Estimated by a model fitted to DFT

alpha-GaN, N–Ga complex (Nᵢ–Gaᵢ) by ML-estimated HSE => binding energy (positive if they attract) (Ga_i(+1) + N_i(-1) → Ga_i–N_i(0)) 2.43 eV
Si-I, Mn–Fe complex (Mnᵢ–Feᵢ) by estimated HSE => binding energy (positive if they attract) (between neutral defects) 0.57 eV